Values estimated by a neural network for materials that may not exist (not first-principles results):

Formula & Symmetry & Method & Result \\
\hline
BaCa$_{2}$I$_{6}$ & #162 & ML-r²SCAN & electronic part of the relative permittivity (ε$_{el}$) 3.35 \\
ZrNb$_{5}$Fe$_{9}$Cu$_{3}$Ag$_{3}$(012) slab & #11 & ML-r²SCAN & surface energy σ 2.05 J/m² \\